Machine-learning estimates for known or invented materials (not first-principles results)

Gd4Ir2O in I4/mmm was studied in ML-r²SCAN+rVV10, where its rms Fermi velocity ⟨v_F²⟩^(1/2) equals 3.48 ×10⁵ m/s.
Within ML-r2SCAN meta-GGA, Nd3RuN in Pm-3n is found to have an rms Fermi velocity ⟨v_F²⟩^(1/2) of 4.22 ×10⁵ m/s.